| compound | symmetry | case | method | remark | ionisation energy [eV] |
|---|---|---|---|---|---|
| Ba2CaF6 | I4/mmm | (103) surface | ML-r²SCAN+rVV10 | - | 7.87 |
| PrSc3S6 | P21/m | (001) slab | ML-r²SCAN+rVV10 | 4f levels left out | 5.92 |
| La3AlO6 | Ia-3 | (111) slab | ML-DFT-r2SCAN | - | 4.81 |
| Cs2RaO2 | P21/c | (011) slab | ML-DFT-r2SCAN | - | 1.80 |
| Mg15CdZn8Se16S8 | P1 | (11-1) slab | ML-DFT-r2SCAN | - | 6.34 |
| Sc2SiS4 | R-3m | (0001) surface | ML-r²SCAN+rVV10 | - | 6.37 |
| PbAl4S4 | Pa-3 | (111) slab | ML-DFT-r2SCAN | - | 5.75 |
| LiBaAgSiO4 | I-4 | (101) surface | ML-DFT-r2SCAN | - | 3.95 |
| AlMo3O6 | C2/m | (20-1) surface | ML-DFT-PBEsol | - | 4.45 |
| Pr4TaNb3SnTe11 | R3 | (21-31) slab | ML-DFT-r2SCAN | 4f levels left out | 4.22 |
| SrCa2V2O8 | R-3m | (11-23) slab | ML-DFT-r2SCAN | - | 6.80 |
| SnSi3O8 | Immm | (001) surface | ML-r²SCAN+rVV10 | - | 7.79 |
| LiMnP2O7 | C2 | (001) slab | ML-r²SCAN+U | - | 7.44 |
| KGa9Mg2O16 | R-3m | (0001) slab | ML-DFT-r2SCAN | - | 4.90 |
| Mg4TeSe3 | P-43m | (100) slab | ML-DFT-r2SCAN | - | 6.03 |
| Ba2P2Se5 | P212121 | (013) surface | ML-DFT-r2SCAN | - | 4.84 |